Output of a DFT surrogate for materials that may not exist (not calculations):

With ML-r2SCAN meta-GGA, we obtain for Li8Mn16Al15Fe9 in Imm2 a magnitude of the spin polarisation P at the Fermi energy of 1.8 %.